Properties predicted by machine learning for real and hypothetical materials (not calculations)

Calculations on AlGaN2 (0001) with a Rh2Sb overlayer with ML-r2SCAN yield a γ_int of 1.75 J m⁻².
Calculations on a MnAl (201) (P4/mmm)/Ga2O3 (100) (C2/m) stack with ML-r²SCAN+rVV10 (remark: this method failed a lab check) yield a W_sep of 1.22 J m⁻².
Calculations on the interchange of one Pr atom and one Os atom in monoclinic PrOs4B4 in C2/m (charge: 0) with ML-r2SCAN yield a swap energy ΔE_swap for two nearby atoms of 5.84 eV.
With ML-r²SCAN+rVV10, we obtain for orthorhombic MgSnSe3(012) surface in Fddd an E_vac − E_VBM of 5.90 eV.
Calculations on the (111) surface of MgCrZn4 in F-43m with an ML model of the study of adsorption in HSE06+D4 (starting from r²SCAN's structures) yield a ΔE_S* (HSE06+D4) of -2.12 eV.
Calculations on Na4Er4Pt7O25 in Pca21 with ML-r2SCAN yield a shear modulus μ of 66 GPa.
Calculations on pyrite-type platinum diarsenide with ML-r2SCAN yield a bulk modulus K of 154 GPa.
With ML-HSE06, we obtain for amorphous silicon scandium strontium oxide (Sc/(Si+Sc+Sr) = 0.24, Sr/(Si+Sc+Sr) = 0.12) (remark: a learned potential made the glass) a predicted E_g (with band tails) of 5.65 eV.
With ML-r²SCAN+rVV10, we obtain for amorphous tungsten tin zirconium oxide (Sn/(W+Sn+Zr) = 0.25, Zr/(W+Sn+Zr) = 0.05) (remark: a learned potential made the glass) a mass density of 5.68 g/cc.
Calculations on orthorhombic GeC (germanium carbide) in Pmma with ML-r²SCAN+rVV10 yield an E_f of 0.20 eV atom⁻¹.
With ML-r²SCAN+rVV10, we obtain for ML MoTe2 contacted by Ni (110) an energy per unit area to separate the interface into unrelaxed slabs of 1.53 J m⁻².
Calculations on amorphous hafnium lanthanum zirconium silicon oxide (La/(Hf+La+Zr+Si) = 0.22, Zr/(Hf+La+Zr+Si) = 0.19, Si/(Hf+La+Zr+Si) = 0.13) with ML-r²SCAN+rVV10 (remark: a learned potential made the glass) yield a formation energy E_f of -3.65 eV atom⁻¹.
With ML-r²SCAN+rVV10, we obtain for Al (111) on C-ended MoC (0001) (remark: this method failed a lab check) a W_sep of 5.05 J m⁻².
Calculations on monoclinic MgMnScO4 in P2/m with ML-r²SCAN+U yield an effective mass of electrons of 1.95 m_0.
Calculations on amorphous Si70Zn12Ca11Zr7 oxide with ML-r²SCAN+rVV10 (remark: a learned potential made the glass) yield a formation energy E_f of -2.94 eV atom⁻¹.
With ML-r2SCAN, we obtain for orthorhombic Zr4Rh3Cu in Pmmm an E_f of -0.63 eV atom⁻¹.
With ML-r²SCAN with HSE06 band edges, we obtain for a sulfur-for-nitrogen substitution (S_N) in monoclinic SrSiN2 in P21/c (in the growth regime where the defect forms most readily) (remark: further charges may be stable) an E_form (E_F at midgap) of 3.28 eV.
Calculations on NbC (100) (Fm-3m) on Sr4As2O (110) (I4/mmm) with ML-r²SCAN+rVV10 with HSE06 band edges (remark: this method failed a lab check) yield an n-type Schottky barrier height of 1.20 eV.
Calculations on monoclinic Y6Rh2Al in P21/c with ML-r2SCAN yield a shear modulus μ of 22.3 GPa.
With ML-r2SCAN, we obtain for LaZn3 in Fm-3m a room-temperature resistivity of 28.6 μΩ cm.
Calculations on the interface between AuCu and amorphous Al2O3 with ML-r2SCAN (remark: a learned potential made the glass) yield a work per unit area to separate the interface without relaxation of 0.79 J m⁻².
With ML-r²SCAN, from the Fermi surface, we obtain for Sr4MgCu7Ni14 in Immm a mean intraband plasma frequency of 2.88 eV.
Calculations on GaN (000-1) with a La2Ni3 overlayer with ML-r2SCAN yield a γ_int of 0.18 J m⁻².
With ML-r²SCAN+rVV10, we obtain for a-Si0.172B0.226C0.602:H (7 at.% H, mass density 2.002 g cm⁻³) (remark: a learned potential made the glass) a Young's modulus of elasticity of 162 GPa.